Estimates, from a fitted model

Columns: ML-estimated C13 [GPa]; ML-estimated characteristic Debye temperature [K]
F2 is 2.7 157
EuPdF₄ is 62 260
ErAsO₄ is 90 440
TmPS₄ (space group I4₁/amd, #141) is 34 271
NiN₃ is 54 488
BeS₀.₆O₀.₄ is 62 803
Rh₀.₂Kr₀.₈ is 5.8 98.0
B₂GeMo₅ is 190 484
TiGeO₄ is 160 675
Ho0.2Pt0.8 is 140 250
SrNi₃ is 58 294
NaCO₃ (space group R-3c, #167) is 24 396
BaSm₂In₂O₇ is 90 407
RbGdBr₄ (space group I4₁/a, #88) is 12 134
HYF4 is 50 398
Be₀.₉₂Cd₀.₀₈ is 23 911
EuClF is 40 261
HB₂ is 18 769
La₉Fe₄In₅ (space group I4/mmm, #139) is 35 172
Mg3AlBN4 is 80 644
Nd12HgS9Br19 is 25 187
CaMo₃Zn₄C₂O₁₈ is 53 355
CaMg(GeO₃)₂ is 66 519